Estimates from a network trained on simulations for materials that may not exist:

* rhombohedral CaAl5CoGe2Pt3 (R-3): ML-DFT (r2SCAN) plasma frequency 3.84 eV
* TiCdCuSe3O10 (P21/c): ML-DFT (r2SCAN) shear modulus 26.9 GPa